Surrogate-model predictions for possibly hypothetical materials (not simulated directly)

YTa2Pd9 intermetallic in No. 123; ML-r²SCAN; plasma frequency ωp: 2.79 eV